Machine-learning estimates (not calculations):

TaSi2/GaN(000-1) interface by ML-r2SCAN => areal energy density of the interface 1.77 J/m^2
ScSi on ZnSe(001) by ML-r2SCAN => areal energy density of the interface -0.75 J/m^2
YIr2 on In2AsP(001) by ML-r2SCAN => areal energy density of the interface 0.24 J/m^2
Zr3In on InGaP2(001) by ML-r2SCAN => areal energy density of the interface -0.92 J/m^2
ZrNi2Si2/Ge(111) interface by ML-r2SCAN => areal energy density of the interface 1.00 J/m^2
NbIr3 on InGaAs2(110) by ML-r2SCAN => areal energy density of the interface 1.24 J/m^2
Co/GaN(0001) interface by ML-r2SCAN => areal energy density of the interface 2.78 J/m^2
TiAl2 on BAs(110) by ML-r2SCAN => areal energy density of the interface 1.18 J/m^2
Pd/Ga2AsP(001) interface by ML-r2SCAN => areal energy density of the interface -1.48 J/m^2
Yb3Si5/3C-SiC(110) interface by ML-r2SCAN => areal energy density of the interface 2.29 J/m^2
Tl/6H-SiC(000-1) interface by ML-r2SCAN => areal energy density of the interface 2.24 J/m^2
VSi2/CdZnTe2(110) interface by ML-r2SCAN => areal energy density of the interface 1.65 J/m^2
MoRh3/H-terminated diamond(100) interface by ML-r2SCAN => areal energy density of the interface 2.68 J/m^2
HfNi2Si2/InAlP2(001) interface by ML-r2SCAN => areal energy density of the interface 0.74 J/m^2
ScRh/BP(001) interface by ML-r2SCAN => areal energy density of the interface 0.83 J/m^2
IrSn/H-terminated diamond(110) interface by ML-r2SCAN => areal energy density of the interface 0.15 J/m^2
TaRh3/4H-SiC(0001) interface by ML-r2SCAN => areal energy density of the interface 0.91 J/m^2
Y5Ge3/diamond(111) interface by ML-r2SCAN => areal energy density of the interface 2.99 J/m^2
ScNi on H-terminated diamond(111) by ML-r2SCAN => areal energy density of the interface 0.37 J/m^2
FePt/Si(111) interface, with interfacial La by ML-r2SCAN => areal energy density of the interface -0.34 J/m^2
HfSi/GaN(10-10) interface by ML-r2SCAN => areal energy density of the interface 0.95 J/m^2
Y2C/CdTe(001) interface by ML-r2SCAN => areal energy density of the interface -1.09 J/m^2
YH2/InAs(110) interface by ML-r2SCAN => areal energy density of the interface -0.29 J/m^2
PdCu3/GaSb(100) interface by ML-r2SCAN => areal energy density of the interface 0.46 J/m^2